Estimates, from a fitted model

# ML-estimated band gap [eV]; ML-estimated formation enthalpy [eV/atom]; ML-estimated highest optical phonon frequency [cm⁻¹]; ML-estimated static dielectric constant
CeInS3 is 1.2 -1.59 327 19.8
Sr3Ho2(PO4)4 is 7.2 -3.31 1123 9.9
Cs$_{0.85}$K$_{0.15}$PrCdTe$_{3}$ is 1.8 -1.23 171 12.6
Tl$_{0.96}$Rb$_{0.04}$InTe$_{2}$ is 0.75 -0.41 178 27.5
LiGa$_{2}$Se$_{2}$As is 2.2 -0.82 372 10.2
KAl$_{0.05}$Y$_{0.95}$Te$_{2}$O$_{6}$ is 3.8 -2.05 792 10.9
K$_{2}$PdBr$_{2}$F$_{2}$ is 1.8 -1.91 413 5.3
WSeCl$_{4}$ [P2$_{1}$/c, monoclinic] is 2.1 -0.80 453 5.9
K2SrC4N4 is 6.8 -0.38 1928 4.17
Sc$_{0.11}$Nd$_{0.89}$VO$_{4}$ [I4$_{1}$/amd, tetragonal] is 3.6 -3.16 886 11.8
CsLaSiS$_{4}$ is 4.0 -1.74 556 10.7
Cs$_{2}$Zr$_{2}$PdSe$_{6}$ is 0.9 -1.36 291 21.3
Cs$_{2}$In$_{0.4}$Sc$_{0.6}$AgBr$_{6}$ is 3.0 -1.65 236 9.1
Ag$_{5}$AlS$_{4}$ is 1.8 -0.42 449 12.0
AlKS$_{2}$ is 4.5 -1.56 500 7.8
ZnS$_{0.95}$Se$_{0.05}$ is 3.5 -1.05 320 8.5